Surrogate-model predictions

FeB-type ZrGe(001) on an orthorhombic ZrGeTe4(010) substrate was studied in ML-estimated r2SCAN+rVV10 (remark: this method failed a lab check: work of separation), where its interfacial work of separation equals 0.84 J m-2.

ZrSi2-type HfGe2(010) on a fcc Cu(111) substrate was studied in ML-estimated r2SCAN+rVV10, where its interfacial work of separation equals 2.94 J m-2.

Within ML-estimated r2SCAN+rVV10, Pm-3n Nb3Pt(100) on Pm-3n W(111) is found to have an interfacial work of separation of 5.33 J m-2.

Within ML-estimated r2SCAN+rVV10, fcc Au(111) on a rhombohedral Ba2NF(0001) substrate (remark: this method failed a lab check: work of separation) is found to have an interfacial work of separation of 0.89 J m-2.

hexagonal NbSe2(0001) on a tetragonal CdAs2(100) substrate was studied in ML-estimated r2SCAN+rVV10 (remark: this method failed a lab check: work of separation), where its interfacial work of separation equals 0.68 J m-2.

hexagonal Mo2GaC(0001) on a hexagonal K3Bi(10-10) substrate was studied in ML-estimated r2SCAN+rVV10 (remark: this method failed a lab check: work of separation), where its interfacial work of separation equals 1.28 J m-2.

Within ML-estimated r2SCAN+rVV10, Pm-3m YbPd(110) on Amm2 KNbO3(100) (remark: this method failed a lab check: work of separation) is found to have an interfacial work of separation of 0.69 J m-2.

Within ML-estimated r2SCAN+rVV10, hexagonal ZnS(10-10) on a rhombohedral KLaO2(0001) substrate is found to have an interfacial work of separation of 0.3 J m-2.

hexagonal Mg(10-10) on an antifluorite Ir2P(111) substrate was studied in ML-estimated r2SCAN+rVV10, where its interfacial work of separation equals 2.92 J m-2.

cubic DyH2(110) on a η′-Cu6Sn5(100) substrate was studied in ML-estimated r2SCAN+rVV10, where its interfacial work of separation equals 1.56 J m-2.

trigonal Ce2N2Se(01-11) on an orthorhombic YF3(111) substrate was studied in ML-estimated r2SCAN+rVV10, where its interfacial work of separation equals 1.19 J m-2.

Within ML-estimated r2SCAN+rVV10, P4/mbm Ta3B2(100) on F-43m YNiBi(100) (remark: this method failed a lab check: work of separation) is found to have an interfacial work of separation of 3.44 J m-2.

the LiGaO2(010) (β-NaFeO2 structure)–Cu3Au(111) interface was studied in ML-estimated r2SCAN+rVV10 (remark: this method failed a lab check: a work of adhesion's change between two substrates), where its interfacial work of separation equals 1.07 J m-2.

Within ML-estimated r2SCAN+rVV10, cubic HfO2(111) on an orthorhombic TlF(001) substrate is found to have an interfacial work of separation of 0.4 J m-2.

TaN(10-10) [P-62m] on an A-type Nd2O3(0001) substrate was studied in ML-estimated r2SCAN+rVV10 (remark: this method failed a lab check: work of separation), where its interfacial work of separation equals 2.4 J m-2.

cubic YP(100) on an orthorhombic PtGe2(110) substrate was studied in ML-estimated r2SCAN+rVV10, where its interfacial work of separation equals 1.16 J m-2.

Im-3m Na(111) on P63/mmc ZrNi3(10-10) was studied in ML-estimated r2SCAN+rVV10, where its interfacial work of separation equals 1.53 J m-2.

cubic FeNi3(110) on a monoclinic TaSe3(10-2) substrate was studied in ML-estimated r2SCAN+rVV10, where its interfacial work of separation equals 2.36 J m-2.

zinc-blende AlSb(110) on a rhombohedral RbTbSe2(10-14) substrate was studied in ML-estimated r2SCAN+rVV10, where its interfacial work of separation equals 0.45 J m-2.

P21/m Ta2Se3(10-1) on Pn-3m Ag2O(100) was studied in ML-estimated r2SCAN+rVV10 (remark: this method failed a lab check: work of separation), where its interfacial work of separation equals 1.15 J m-2.

Within ML-estimated r2SCAN+rVV10, R-3m NaInSe2(11-20) on Fdd2 Au2O3(110) is found to have an interfacial work of separation of 2.11 J m-2.

Within ML-estimated r2SCAN+rVV10, hexagonal Ti2InN(10-10) on a CsCl-type SmRh(110) substrate is found to have an interfacial work of separation of 2.07 J m-2.

trigonal SrMg2As2(10-11) on an olivine-type Ca2GeO4(100) substrate was studied in ML-estimated r2SCAN+rVV10, where its interfacial work of separation equals 0.89 J m-2.

hexagonal Co(0001) on an orthorhombic Cu3Sn(001) substrate was studied in ML-estimated r2SCAN+rVV10, where its interfacial work of separation equals 2.94 J m-2.

Within ML-estimated r2SCAN+rVV10, the MgB2(10−11) (aluminium diboride structure)–Pd(001) interface (remark: this method has passed no lab check, and failed one on pairs that react) is found to have an interfacial work of separation of 3.86 J m-2.

tetragonal CsN3(110) on a TiO2(100) [P42/mnm] substrate was studied in ML-estimated r2SCAN+rVV10, where its interfacial work of separation equals 0.14 J m-2.

Within ML-estimated r2SCAN+rVV10, cubic SrZrO3(110) on a 1:2 ordered perovskite Ba3MgNb2O9(11-20) substrate is found to have an interfacial work of separation of 2.35 J m-2.

Within ML-estimated r2SCAN+rVV10, I41/amd Sn(110) on F-43m AlSb(111)B (remark: this method failed a lab check: work of separation) is found to have an interfacial work of separation of 1.04 J m-2.

body-centered tetragonal In(001) on a cubic SrN2O6(100) substrate was studied in ML-estimated r2SCAN+rVV10 (remark: this method failed a lab check: work of separation), where its interfacial work of separation equals 0.31 J m-2.

Within ML-estimated r2SCAN+rVV10, fcc Pd(100) on a cubic MgAl2O4(110) substrate (remark: this method failed a lab check: work of separation) is found to have an interfacial work of separation of 1.37 J m-2.

Within ML-estimated r2SCAN+rVV10, hexagonal Mg(10-11) on an orthorhombic Ba2PdF6(100) substrate (remark: this method failed a lab check: work of separation) is found to have an interfacial work of separation of 1.22 J m-2.

trigonal TiSe2(0001) on a hexagonal MgB2(0001) substrate was studied in ML-estimated r2SCAN+rVV10, where its interfacial work of separation equals 1.39 J m-2.